Estimated by a model fitted to DFT

formula	method	remark	ideal work of separation (W_sep) [J m⁻²]
cubic K2PtCl6(110) deposited on orthorhombic Bi2S3(100)	estimated r2SCAN+rVV10	-	0.2
cubic CoSi2(110) deposited on hexagonal NaO(10-10)	estimated r2SCAN+rVV10	this method failed a lab check: work of separation	2.6